Estimated by a model fitted to DFT

## Cmcm SrSn(001) on Im-3m W(110)
ML-estimated r²SCAN+rVV10 results
interfacial work of separation: 2.07 J/m2

## cubic GaSb (110)/cubic RbCaF3 (110) interface
ML-estimated r²SCAN+rVV10 results
interfacial work of separation: 0.74 J/m2

## trigonal Sb2Te (0001)/tetragonal In (001) interface
ML-estimated r²SCAN+rVV10 results
interfacial work of separation: 0.5 J/m2

## Pnma Ni2Si(001) on Pnnm Zr2Se(110)
ML-estimated r²SCAN+rVV10 results
interfacial work of separation: 3.88 J/m2

## tetragonal CuAu (001)/hexagonal Ti (0001) interface
ML-estimated r²SCAN+rVV10 results
interfacial work of separation: 4.03 J/m2

## cubic Al (110)/monoclinic HfSe3 (001) interface
ML-estimated r²SCAN+rVV10 results
remark: this method failed a lab check: work of separation
interfacial work of separation: 0.81 J/m2

## Fm-3m Ni(100) on Fdd2 PdF4(010)
ML-estimated r²SCAN+rVV10 results
remark: this method failed a lab check: work of separation
interfacial work of separation: 3.84 J/m2

## I-42d ZnCN2(110) on P21/c Sr2B2O5(100)
ML-estimated r²SCAN+rVV10 results
interfacial work of separation: 1.05 J/m2

## cubic LuS (100)/orthorhombic YCuS2 (100) interface
ML-estimated r²SCAN+rVV10 results
remark: this method failed a lab check: work of separation
interfacial work of separation: 0.96 J/m2

## cubic TiC (100)/cubic NaF (100) interface
ML-estimated r²SCAN+rVV10 results
remark: this method failed a lab check: work of separation
interfacial work of separation: 0.33 J/m2

## cubic LaMg (100)/hexagonal RhTe (10-11) interface
ML-estimated r²SCAN+rVV10 results
interfacial work of separation: 3.48 J/m2

## tetragonal CuAu (110)/orthorhombic AgCuS (100) interface
ML-estimated r²SCAN+rVV10 results
remark: this method failed a lab check: work of separation
interfacial work of separation: 1.43 J/m2

## trigonal Ta2C (10-10)/orthorhombic SrSi6N8 (100) interface
ML-estimated r²SCAN+rVV10 results
remark: this method failed a lab check: work of separation
interfacial work of separation: 4.01 J/m2

## I4/m Ta4N5(001) on Fm-3m Pt(100)
ML-estimated r²SCAN+rVV10 results
interfacial work of separation: 3.54 J/m2

## La(111) on KBr(001) (rock salt structure)
ML-estimated r²SCAN+rVV10 results
remark: this method failed a lab check: a work of adhesion's change between two substrates
interfacial work of separation: 0.44 J/m2

## cubic Mo (100)/tetragonal LiOH (001) interface
ML-estimated r²SCAN+rVV10 results
remark: this method failed a lab check: work of separation
interfacial work of separation: 1.01 J/m2

## rhombohedral Sr2NI (0001)/monoclinic Gd3BiO3 (20-1) interface
ML-estimated r²SCAN+rVV10 results
interfacial work of separation: 0.95 J/m2

## cubic RbI (100)/cubic La2Sn2O7 (100) interface
ML-estimated r²SCAN+rVV10 results
interfacial work of separation: 0.84 J/m2

## cubic FeNi3 (110)/orthorhombic Cu3Al (100) interface
ML-estimated r²SCAN+rVV10 results
interfacial work of separation: 3.48 J/m2

## Cmcm Fe3Al2Si4(021) on Pm-3m TbMg(110)
ML-estimated r²SCAN+rVV10 results
interfacial work of separation: 2.69 J/m2

## monoclinic ZrTe3 (10-1)/tetragonal Gd2BiO2 (001) interface
ML-estimated r²SCAN+rVV10 results
interfacial work of separation: 2.36 J/m2

## hexagonal Ti2AlC (0001)/trigonal MgO2H2 (0001) interface
ML-estimated r²SCAN+rVV10 results
remark: this method failed a lab check: work of separation
interfacial work of separation: 0.94 J/m2

## cubic Ca (111)/cubic RbCl (100) interface
ML-estimated r²SCAN+rVV10 results
remark: this method failed a lab check: work of separation
interfacial work of separation: 0.17 J/m2

## orthorhombic Pd3S (111)/cubic Nb (110) interface
ML-estimated r²SCAN+rVV10 results
interfacial work of separation: 4.12 J/m2